formula & symmetry & functional & result \\
\hline
ZrAl₁₂ & R-3, No. 148 & ML-r2SCAN & smallest eigenvalue of the unscreened plasma frequency tensor 5.02 eV \\
CaSc₂Ge₂ & P4/nmm, No. 129 & ML-r2SCAN & volume-specific absorption cross-section σ_abs/V of a small sphere in H₂O (700–1350 nm) 5.06 μm²/μm³ \\